Estimates for ideal, clean interfaces

Within ML-estimated r2SCAN+rVV10, lithium metasilicate-type Li₂SiO₃ (100) with a Sc (0001) overlayer (remark: this method failed a lab check: a work of adhesion's change between two substrates) is found to have a separation work of 1.12 J/m^2.
the BaZrO₃ (100) (Pm-3m)/SnF₄ (001) (I4/mmm) interface was studied in ML-estimated r2SCAN+rVV10, where its ideal work of separation (W_sep) equals 0.58 J/m^2.
the MgAu (110) (Pm-3m)/Ti₃Se₄ (10-10) (P6₃/m) interface was studied in ML-estimated r2SCAN+rVV10, where its ideal work of separation (W_sep) equals 1.07 J/m^2.
P-3m1 Ta2C(0001) on Pm-3m YMg(111) was studied in ML-estimated r2SCAN+rVV10, where its ideal work of separation (W_sep) equals 2.85 J/m^2.
R-3m PtTe(0001) on Fd-3m YNi2(100) was studied in ML-estimated r2SCAN+rVV10, where its ideal work of separation (W_sep) equals 2 J/m^2.
Within ML-estimated r2SCAN+rVV10, the W (110) (Im-3m)/YSi₂ (001) (I4₁/amd) interface is found to have an ideal work of separation (W_sep) of 3.94 J/m^2.
C2/m Pt3Si(110) on Fm-3m Cu(100) was studied in ML-estimated r2SCAN+rVV10, where its ideal work of separation (W_sep) equals 3.49 J/m^2.
Within ML-estimated r2SCAN+rVV10, the VIr₃ (100) (Pm-3m)/Ti₂GaN (0001) (P6₃/mmc) interface is found to have an ideal work of separation (W_sep) of 6.7 J/m^2.